Estimated by a model fitted to DFT

With ML-r²SCAN+rVV10, we obtain for tetragonal Cu2S(101) on a cubic LiF(100) substrate an interfacial work of separation of 0.17 J m⁻².

Calculations on cubic KCl(100) on a cubic SiC2N4(100) substrate with ML-r²SCAN+rVV10 yield an interfacial work of separation of 0.42 J m⁻².

With ML-r²SCAN+rVV10, we obtain for cubic BP(110) on a tetragonal NaMgAs(001) substrate an interfacial work of separation of 0.51 J m⁻².

With ML-r²SCAN+rVV10, we obtain for cubic Mo(100) on a hexagonal MoS2(0001) substrate (remark: this method failed a lab check: work of separation) an interfacial work of separation of 1.89 J m⁻².

With ML-r²SCAN+rVV10, we obtain for cubic LuPd(100) on a cubic Li2S(111) substrate (remark: this method failed a lab check: work of separation) an interfacial work of separation of 0.92 J m⁻².

Calculations on cubic Ni3Ge(111) on a hexagonal Na3P(0001) substrate with ML-r²SCAN+rVV10 (remark: this method failed a lab check: work of separation) yield an interfacial work of separation of 0.92 J m⁻².

With ML-r²SCAN+rVV10, we obtain for orthorhombic FeP2(010) on an orthorhombic InI(010) substrate an interfacial work of separation of 0.81 J m⁻².

With ML-r²SCAN+rVV10, we obtain for monoclinic TaS3(10-1) on an orthorhombic HfSi(001) substrate an interfacial work of separation of 0.91 J m⁻².